Learned estimates of DFT results for known or invented materials (not first-principles results)

Calculations on amorphous BiTaO4 on top of ML WS2 with ML-r2SCAN with hybrid band edges (remark: a learned potential made the glass; this method failed a lab check) yield a conduction band offset (insulator minus the semiconductor) of 0.80 eV.
With ML-r²SCAN, we obtain for Ag2GaScS4 (P2/m) an electron effective mass m* of 0.32 m_e.
With ML-r²SCAN, we obtain for NiTi5S10 (P-1) a bare plasma frequency ω_pl of 1.42 eV.
Calculations on the AlGaN2(10-10)–NiSi2 interface with ML-r²SCAN yield a specific interfacial energy of 1.43 J m-2.
Calculations on Ru2Cd3Si (R3m) with ML-r²SCAN yield a resistivity ρ at 300 K of 25.5 micro-ohm cm.
With ML-r²SCAN, we obtain for CsSn (I41/acd) an average lattice thermal conductivity κ_L at room temperature without isotope scattering (Boltzmann transport equation, r2SCAN) of 0.262 W/(m K).
Calculations on the ML PbI2/Hf(0001) interface with ML-r2SCAN+rVV10 yield an ideal work of separation (unrelaxed) of 2.65 J m-2.
With ML-r²SCAN, we obtain for Ba2Sr(BO3)2 (R-3m) a rigidity modulus of 28.7 GPa.
Calculations on PbTc on amorphous HfO2 with ML-r²SCAN (remark: a learned potential made the glass) yield a work of separation W_sep without relaxation of 0.26 J m-2.
With ML-r²SCAN, we obtain for Sr3N2 (Ia-3) an incompressibility of 53 GPa.
With ML-r2SCAN on a learned potential's paths, we obtain for Nb migration by the vacancy mechanism in Ni2NbSb (P63/mmc) (path: the easiest) an activation barrier for hopping of 2.56 eV.
With ML-HSE, we obtain for a (001)-oriented surface of K2Tl2P2S6 (C2/m) (from the bulk band edges) an ionization energy of 5.09 eV.
With ML-r2SCAN+rVV10, we obtain for amorphous Al34.4Ba13.4O26.6N25.6 (remark: a learned potential made the glass) a ρ of 4.03 g cm⁻³.
Calculations on Rb3LiY4Zn4Te12 (Cmcm) with ML-r2SCAN and r2SCAN+rVV10 yield an ε_inf of 6.65.
With ML-r2SCAN+rVV10 with HSE06 band edges, we obtain for hexagonal Sr(10-11) on PbFCl-type LaSF(001) (remark: this method failed a lab check) an n-SBH of -0.42 eV.
Calculations on a (100)-oriented surface of Sr2AgSi (P21/m) with ML-BEEF-vdW, on RPBE's structures yield an adsorption energy ΔE_O calculated with the BEEF-vdW functional of -1.99 eV.
With ML-r²SCAN, we obtain for Ge at infinite dilution in Au (P63/mmc) an enthalpy of dissolution of the solute from its elemental form of 0.58 eV.
With ML-r²SCAN, we obtain for Rb2Cd2Ge7P10 (P2/m) a high-frequency dielectric constant ε_∞ (r2SCAN) of 9.0.
Calculations on H dissolved in Ni at 900 K with ML-r²SCAN yield a ΔG_seg at grain boundaries of -0.26 eV.
Calculations on a (10-17)-oriented surface of Hf3PoO8 (R-3m) with ML-r²SCAN yield a surface energy per unit area of 0.90 J m-2.
Calculations on a (110)-oriented surface of Sc2GaGe2 (F-43m) with ML-r²SCAN yield a WF of 4.01 eV.
Calculations on SrTiO3/BaSn0.5Hf0.5O3, pseudomorphic on BaSnO3(001) with an ML model of a dielectric-dependent hybrid + spin-orbit coupling (remark: this method failed a lab check) yield a valence band offset E_v(first layer) − E_v(second layer) of 0.90 eV.
With ML-r2SCAN+rVV10 with HSE06 band edges, we obtain for an antimony-on-cadmium antisite defect (Sb_{Cd}) in CdIn3Sb3Te (R3m) (at the chemical potential limit most favorable to the defect) (remark: further charges may be stable) a defect formation energy at mid-gap of 1.14 eV.
With ML-r2SCAN+rVV10, we obtain for amorphous titanium-silicon (43 at.% Ti and 57 at.% Si, ρ = 2.332 g/cm³) (remark: a learned potential made the glass) a formation energy of -0.24 eV per atom.
With ML-r2SCAN+rVV10, we obtain for the ML SnS2/ZrSiTe interface an ideal work of separation (unrelaxed) of 0.23 J m-2.
Calculations on Sr and Au on each other's sites in Sr3AuN (Pm-3m) (charge: 0) with ML-r²SCAN yield a defect formation energy E_form of a closely spaced antisite pair of 2.89 eV.
Calculations on amorphous Al26Si8.7Ti3O62.3 with an ML model of a learned potential yield a ρ of 2.79 g cm⁻³.
With ML-r2SCAN+rVV10, we obtain for Li(NH3)Cl (Cmc21) an electron effective mass m* of 0.49 m_e.
With ML-r²SCAN, we obtain for CuCdAlS3 (Cm) an ε(0) of 8.8.
Calculations on amorphous Ge22.4Si4.3Nb4.3Al2O67.1 with ML-r2SCAN with HSE06's shift (remark: a learned potential made the glass; this method failed a lab check) yield an estimated optical band gap (Tauc) of 4.99 eV.
Calculations on crystalline Ni3Pt in contact with amorphous HfO2, with 4.5 interfacial O atoms per nm² with ML-r²SCAN (remark: a learned potential made the glass; this method failed a lab check) yield an effective work function (EWF) of 5.60 eV.
With ML-r²SCAN, we obtain for NbNi3Se5 (Cm) (remark: without LO-TO splitting) a highest Γ-point phonon frequency of 294 cm-1.